Output of a DFT surrogate for real and hypothetical materials (not calculations):

We ran ML-r2SCAN meta-GGA on a ScRh3/InAlP2(001) Schottky contact and found that its interfacial energy is -0.6 J m-2.